Calculated results with some random noise added

Within approximate HSE06, H at an interstitial site paired with substitutional O on the N site at nearest-neighbour distance in wurtzite AlN (space group P63mc) is found to have a Fermi-level-dependent binding energy at the valence band's top of -0.83 eV.
Interstitially diffusing Ru [+2] in GaN (wurtzite) was studied in approximate HSE06 (remark: At the highest saddle the closed shell isn't the lowest electronic state; If the spin changes on the way, to 2 unpaired electrons, the barrier in r2SCAN could be as low as 2.25 eV; If the spin changes on the way, to 2 unpaired electrons, the barrier in HSE06 could be as low as 2.46 eV), where its long-range migration barrier (within the (0 0 1) plane) equals 2.88 eV.
Interstitially diffusing Zr carrying total charge +1 in SiGe, ordered as zinc blende (the real alloy is random) (unpaired electrons: 3) was studied in approximate HSE06 (remark: If the spin changes on the way, to 1 unpaired electrons, the barrier in r2SCAN could be as low as 1.99 eV; If the spin changes on the way, to 1 unpaired electrons, the barrier in HSE06 could be as low as 2.05 eV), where its migration energy (in all three dimensions) equals 2.66 eV.
Within approximate HSE06, Ca on La's site next to Mg on Al's site in rhombohedral LaAlO3 (remark: the host may rearrange around Ca_La–Mg_Al(+1)) is found to have an energy of the +1/0 transition below the conduction band bottom of 5.11 eV.
A complex of substitutional Ti on the Si sublattice and a vacant C site in 4H-SiC (space group P63mc) was studied in approximate HSE06, where its charge-conserving binding energy for Ti_Si(0) + v_C(-2) → Ti_Si–v_C(-2) equals 3.26 eV.
Within approximate HSE06, Bi on Si's site next to interstitial F in silicon is found to have a E_B (neutral) of 1.35 eV.
Vacancy-assisted Ti on Zn sites (with V_Zn) in the 0 charge state in ZnTe (space group F-43m) (zinc-blende) was studied in approximate r2SCAN, where its rate-limiting migration barrier (in all three dimensions) equals 1.04 eV.
The first-neighbour pair formed by C on the N sublattice and a vacancy left by a missing N atom in β-Si3N4 was studied in approximate HSE06, where its Fermi-level-dependent binding energy at the valence band's top equals -0.47 eV.
Carbon replacing a silicon atom paired with an extra, interstitial hydrogen atom in low quartz (SiO2) was studied in approximate HSE06, where its stabilization energy of the pair in C_Si(0) + H_i(-1) → C_Si–H_i(-1) equals 1.17 eV.
Within approximate HSE06, N substituting for O next to N in place of one O atom in HfSiO4 (space group I41/amd) is found to have a +1/0 charge-state transition energy above the VBM of 2.61 eV.
Within approximate r2SCAN, mobile interstitial N in charge state -1 in TiO2 (anatase) is found to have a kinetic barrier to long-range diffusion (within the (0 0 1) plane) of 2.13 eV.
Within approximate HSE06, a complex of substitutional arsenic on the carbon sublattice and phosphorus replacing a carbon atom in C (space group Fd-3m) (remark: As_C–P_C(-2) has rearranged away from the named sites; the host may rearrange around As_C–P_C(-2)) is found to have a reaction energy gain for As_C(0) + P_C(0) + 2 e⁻ → As_C–P_C(-2) of 3.23 eV.
Within approximate HSE06, the W_In substitutional defect and substitutional Sn on the In site side by side in crystalline InGaZnO4, with Ga and Zn ordered in rows is found to have a binding energy (positive if they attract) (Sn_In(+1) + W_In(+2) → Sn_In–W_In(+3)) of -0.49 eV.
Within approximate r2SCAN, the Ge interstitial with charge +2 in InP (zinc-blende) is found to have a migration barrier (in all three dimensions) of 0.88 eV.
Cu on Zn's site next to N on O's site in zincite (ZnO) was studied in approximate HSE06, where its energy of the +2/0 transition below the conduction band bottom equals 1.82 eV.
Within approximate HSE06, the nearest-neighbour configuration of substitutional N on the B site and the Al-on-B substitution in bulk hexagonal BN is found to have a transition level below conduction band (+1/0) of 3.93 eV.
Within approximate HSE06, a complex of a B atom occupying a Si site and N on the O site in orthorhombic Si2N2O is found to have an energy of the 0/-1 transition below the conduction band bottom of 4.79 eV.
Within approximate HSE06, Al on the Zr sublattice paired with a single Y atom replacing Hf at nearest-neighbour distance in HfZrO4 (space group Pc) (an ordered alloy) is found to have a binding energy (positive if they attract) (between neutral defects) of 1.01 eV.
Within approximate HSE06, substitutional Si on the In site in the first coordination shell of the Si-on-In substitution in bixbyite In2O3 is found to have a binding energy with pair and constituents neutral of 0.22 eV.
A complex of substitutional Mg on the Zr sublattice and Y on the Zr site in monoclinic ZrO2 (space group P21/c) was studied in approximate HSE06, where its binding energy evaluated at mid-gap equals 0.07 eV.
Within approximate HSE06, Ti on the Al sublattice and C on the Al sublattice on neighbouring sites in α-Al2O3 (space group R-3c) (remark: C_Al–Ti_Al(-4) has rearranged away from the named sites; the host may rearrange around C_Al–Ti_Al(-4); the host may rearrange around C_Al(-3)) is found to have a binding energy when E_F lies at the conduction band's bottom of 0.95 eV.
Within approximate r2SCAN, interstitial B atoms, q = -1 in WSe2 (space group P63/mmc) (bulk 2H) is found to have a migration barrier (within the (0 0 1) plane) of 1.59 eV.
Within approximate HSE06, P on Si's site next to a vacancy of Zr in zircon (ZrSiO4) (remark: the host may rearrange around P_Si–v_Zr(+1); P_Si–v_Zr can rearrange into a lower defect; the host may rearrange around v_Zr(0)) is found to have a binding energy of the +1 complex of 0.85 eV.
S substituting for O adjacent to C occupying one O site in monoclinic HfO2 was studied in approximate HSE06 (remark: a level of C_O–S_O may be missing), where its transition level above valence band (0/-2) equals 3.72 eV.